# Output of a DFT surrogate for possibly hypothetical materials (not simulated directly)

Calculations on NaTlPaBr6 in P-31c, No. 163 with ML-r²SCAN+rVV10 yield a heat of formation of -1.55 eV/atom.